Surrogate-model predictions

According to ML-DFT-r2SCAN, Sr6Cu2Bi4Pt2Rh5 [Amm2] has a ρλ product along the least favorable axis of 72 ×10⁻¹⁶ Ω m².
At the ML-DFT-r2SCAN level, La30P3N10O10F2 [I4/mmm] shows a ρλ product along the least favorable axis of 46 ×10⁻¹⁶ Ω m².
At the ML-DFT-r2SCAN level, trigonal K3Ca3Al2SnAu32 [P3m1, No. 156] shows a ρλ product along the least favorable axis of 36 ×10⁻¹⁶ Ω m².
At the ML-DFT-r2SCAN level, Sc2CrRh2Ga [Ibam] shows a ρλ product along the least favorable axis of 40 ×10⁻¹⁶ Ω m².
At the ML-DFT-r2SCAN level, orthorhombic La6CoRu5 [Cmmm, No. 65] shows a ρλ product along the least favorable axis of 24 ×10⁻¹⁶ Ω m².
At the ML-DFT-r2SCAN level, tetragonal Mn2FeIr9 [P4/mmm, No. 123] shows a ρλ product along the least favorable axis of 14 ×10⁻¹⁶ Ω m².
According to ML-DFT-r2SCAN, hexagonal SrSc5 [P6/mmm, No. 191] has a ρλ product along the least favorable axis of 63 ×10⁻¹⁶ Ω m².
At the ML-DFT-r2SCAN level, monoclinic La3NiTe4 [C2/m, No. 12] shows a ρλ product along the least favorable axis of 130 ×10⁻¹⁶ Ω m².
At the ML-DFT-r2SCAN level, tetragonal MgSc3Ga2Ir4Pd [P4/mmm, No. 123] shows a ρλ product along the least favorable axis of 30 ×10⁻¹⁶ Ω m².
At the ML-DFT-r2SCAN level, tetragonal ScMg2Ag [I4/mmm, No. 139] shows a ρλ product along the least favorable axis of 17 ×10⁻¹⁶ Ω m².
At the ML-DFT-r2SCAN level, tetragonal ZrHfGe [P4/nmm, No. 129] shows a ρλ product along the least favorable axis of 27 ×10⁻¹⁶ Ω m².
According to ML-DFT-r2SCAN, tetragonal Sc2CoN [P4/nmm, No. 129] has a ρλ product along the least favorable axis of 132 ×10⁻¹⁶ Ω m².